Machine-learning estimates, not calculations

Compound, Functional, Remark, Work of separation [J/m²]
cubic SrS(100) with a MAX-phase Ti2AlN(0001) overlayer, ML-r2SCAN+rVV10, this method failed a lab check: work of separation, 1.28
Ca(111)/Ti2N(111), ML-r2SCAN+rVV10, "this method has passed no lab check, and failed one on pairs that react", 1.66
orthorhombic Ta3N5(001) with an orthorhombic K2PtS2(001) overlayer, ML-r2SCAN+rVV10, -, 0.77
trigonal La2O2Se(0001) with a tetragonal LuVO4(100) overlayer, ML-r2SCAN+rVV10, -, 0.98
I-4 Ni3P(110) on I4/mmm Gd2BiO2(103), ML-r2SCAN+rVV10, -, 1.49
P4/mmm CoPt(001) on I41md NbP(103), ML-r2SCAN+rVV10, -, 4.05
RuAl(110)/Pd-terminated PdCoO2(0001), ML-r2SCAN+rVV10, "this method has passed no lab check, and failed one on pairs that react", 4.95
α-Cr2O3(01-12) with an orthorhombic ScGe(001) overlayer, ML-r2SCAN+rVV10, this method failed a lab check: work of separation, 2.39
α-V3S(100) with a body-centered tetragonal In(001) overlayer, ML-r2SCAN+rVV10, -, 2.23
cubic RuAl(100) with a cubic ErSb(100) overlayer, ML-r2SCAN+rVV10, -, 3.9
B2 TiTc(100) with a fcc Co(111) overlayer, ML-r2SCAN+rVV10, -, 4.48
P63/mmc Ti(10-10) on Fm-3m BaTe(100), ML-r2SCAN+rVV10, this method failed a lab check: work of separation, 1.19
tetragonal Hf3Te2(001) with a C40 NbGe2(10-11) overlayer, ML-r2SCAN+rVV10, -, 0.84
P63/mmc Zr3Al3C5(0001) on I41md TaP(101), ML-r2SCAN+rVV10, -, 2.76
tetragonal TiGa3(001) with a B27-TiB(101) overlayer, ML-r2SCAN+rVV10, -, 3.93
Fm-3m Ag(100) on P63/mmc Tl(0001), ML-r2SCAN+rVV10, -, 1.51
AgMg(110)/Zr-terminated Zr2SnC(0001), ML-r2SCAN+rVV10, "this method has passed no lab check, and failed one on pairs that react", 2.72
I4/mcm Cr5B3(101) on I4/mmm TiAl3(001), ML-r2SCAN+rVV10, -, 4.98
Fm-3m La(111) on F-43m ZnSe(110), ML-r2SCAN+rVV10, this method failed a lab check: work of separation, 1.76
cubic YH2(111) with a tetragonal CrO2(110) overlayer, ML-r2SCAN+rVV10, -, 3.37
cubic NbO(110) with an orthorhombic Zr2Se(110) overlayer, ML-r2SCAN+rVV10, -, 2.33
Pmmn CuTe(001) on Pa-3 PdAs2(110), ML-r2SCAN+rVV10, -, 0.41
CsCl-type TbZn(110) with a rhombohedral PdCoO2(0001) overlayer, ML-r2SCAN+rVV10, -, 5.06
Pm-3m Cu3Au(111) on P6/mmm ScB2(10-11), ML-r2SCAN+rVV10, -, 3.02